These calculated values have been blurred a little, so none is exact.

In the case of the Se_P-P_In associate in indium monophosphide, the E_bind (isolated defects minus complex) for neutral pair from neutral constituents from approximate hybrid DFT (HSE06) is 0.76 eV.
For the E_bind (isolated defects minus complex) for neutral pair from neutral constituents for the Sr_Hf-N_O associate in monoclinic hafnium(IV) oxide (remark: N_O–Sr_Hf(0) has rearranged away from the named sites; the host may rearrange around N_O–Sr_Hf(0); the host may rearrange around Sr_Hf(0)), the approximate hybrid DFT (HSE06) value is about 2.6 eV.
Note that the approximate hybrid DFT (HSE06) E_bind (isolated defects minus complex) for neutral pair from neutral constituents for the V_O-Nb_Ti associate in antiferrodistortive strontium titanium trioxide (remark: sensitive to the host's soft mode; the perfect host can distort, which the reference lacks) is -1.3 eV.
Modelling the Na_Zn-Al_Zn associate in zinc monoxide (remark: a level of Na_Zn may be missing) with approximate hybrid DFT (HSE06), one finds that the E_bind (isolated defects minus complex) for neutral pair from neutral constituents is about 3.34 eV.
Next is a vacancy of O next to a vacancy of O in bixbyite In2O3 (Ia-3), where approximate hybrid DFT (HSE06) puts the E_bind (isolated defects minus complex) for neutral pair from neutral constituents at about 1.2 eV.
In the approximate hybrid DFT (HSE06) description of Si on Hf's site next to Y on Hf's site in HfSiO4 (I41/amd), the E_bind (isolated defects minus complex) for neutral pair from neutral constituents is 0.5 eV.
The value we adopt for the approximate hybrid DFT (HSE06) E_bind (isolated defects minus complex) for neutral pair from neutral constituents of a vacancy of As next to a vacancy of B in cubic BAs (F-43m) (remark: v_As–v_B can rearrange into a lower defect; v_As(0) can rearrange into a lower defect) is about 3.21 eV.
If you need the E_bind (isolated defects minus complex) for neutral pair from neutral constituents for the Si_Ga-S_As associate in CuAu-I ordered In0.5Ga0.5As (P-4m2, an ordered alloy), approximate hybrid DFT (HSE06) gives -0.47 eV.
The E_bind (isolated defects minus complex) for neutral pair from neutral constituents that approximate hybrid DFT (HSE06) assigns to the O_i-Hf_Al associate in α-aluminum(III) oxide is 3.36 eV.
When the N_O-Ga_Mg associate in magnesium monoxide is treated with approximate hybrid DFT (HSE06), the E_bind (isolated defects minus complex) for neutral pair from neutral constituents is about 4.7 eV.
Density functional theory with approximate hybrid DFT (HSE06) puts the E_bind (isolated defects minus complex) for neutral pair from neutral constituents for the Si_Zr-Ga_Zr associate in monoclinic zirconium(IV) oxide at about 1.09 eV.
